A fitted model's guesses:

[ML-r²SCAN+rVV10] Cr(110) bonded to PtSi(111) (MnP type) (remark: this method failed a lab check): contact angle = 80 degrees
[ML-r²SCAN+rVV10] RuAl(110) bonded to Sr-terminated SrMoO3(001) (cubic perovskite type) (remark: this method failed a lab check): contact angle = 121 degrees
[ML-r²SCAN+rVV10] Zn(0001) on B-ended MgB2(0001) (aluminium diboride structure) (remark: this method failed a lab check): contact angle = 0 degrees
[ML-r²SCAN+rVV10] Al(001) bonded to Ti5Si3(10−10) (Mn5Si3 type) (remark: this method failed a lab check): contact angle = 0 degrees
[ML-r²SCAN+rVV10] Ni(001) bonded to Al-terminated Ti2AlC(0001) (211 MAX type) (remark: this method failed a lab check): contact angle = 54 degrees
[ML-r²SCAN+rVV10] Sn(100) bonded to LaScO3(010) (orthorhombic perovskite type) (remark: this method failed a lab check): contact angle = 35 degrees
[ML-r²SCAN+rVV10] Pd(001) bonded to Co-terminated CoSi(111) (FeSi type) (remark: this method failed a lab check): contact angle = 22 degrees
[ML-r²SCAN+rVV10] Be(0001) on HfSiO4(100) (zircon structure) (remark: this method failed a lab check): contact angle = 127 degrees
[ML-r²SCAN+rVV10] Ta(110) bonded to Ta2O5(100) (B-type pentoxide type) (remark: this method failed a lab check): contact angle = 97 degrees
[ML-r²SCAN+rVV10] Ru(0001) bonded to Mo2C(111) (ζ-Fe2N type) (remark: this method failed a lab check): contact angle = 73 degrees
[ML-r²SCAN+rVV10] Al(001) on LaAlO3(10−10) (rhombohedral perovskite structure) (remark: this method failed a lab check): contact angle = 96 degrees
[ML-r²SCAN+rVV10] Sn(100) on VSi2(11−21) (C40 structure) (remark: this method failed a lab check): contact angle = 0 degrees
[ML-r²SCAN+rVV10] Cd(0001) bonded to W5Si3(101) (W5Si3 type) (remark: this method failed a lab check): contact angle = 0 degrees
[ML-r²SCAN+rVV10] Bi(0001) bonded to ScPO4(100) (zircon type) (remark: this method failed a lab check): contact angle = 93 degrees
[ML-r²SCAN+rVV10] Ru(0001) bonded to MoSi2(110) (molybdenum disilicide type) (remark: this method failed a lab check): contact angle = 55 degrees
[ML-r²SCAN+rVV10] Ir(111) bonded to MgGa2O4(001) (spinel type) (remark: this method failed a lab check): contact angle = 129 degrees